| Formula | Method | Unrelaxed work of separation [J/m²] |
|---|---|---|
| GaSe monolayer/TiSe2 interface | ML-r2SCAN+rVV10 | 0.25 |
| phosphorene monolayer/Ru(11-20) interface | ML-r2SCAN+rVV10 | 6.09 |
| BiOI monolayer/PtTe interface | ML-r2SCAN+rVV10 | 0.25 |
| α-In2Se3 monolayer (octahedral In down)/Ir(111) interface | ML-r2SCAN+rVV10 | 1.65 |
| monolayer HfSe2 on Os(0001) | ML-r2SCAN+rVV10 | 1.22 |
| GaTe monolayer/RhTe2 interface | ML-r2SCAN+rVV10 | 0.28 |
| MoSSe monolayer (S side down)/Sb(0001) interface | ML-r2SCAN+rVV10 | 0.26 |
| monolayer MoSi2N4 on VN(100) | ML-r2SCAN+rVV10 | 0.44 |
| monolayer PdS2 on Cu(111) | ML-r2SCAN+rVV10 | 1.29 |
| HfS2 monolayer/Rh(111) interface | ML-r2SCAN+rVV10 | 1.64 |
| GaSe monolayer/Ti2CCl2 interface | ML-r2SCAN+rVV10 | 0.23 |
| HfS2 monolayer/In(001) interface | ML-r2SCAN+rVV10 | 0.45 |
| monolayer WS2 on NbS2 | ML-r2SCAN+rVV10 | 0.32 |
| ZrS2 monolayer/Tl(10-10) interface | ML-r2SCAN+rVV10 | 0.56 |
| BiOBr monolayer/AuIn2(111) interface | ML-r2SCAN+rVV10 | 0.28 |
| WSe2 monolayer/NbN(100) interface | ML-r2SCAN+rVV10 | 0.89 |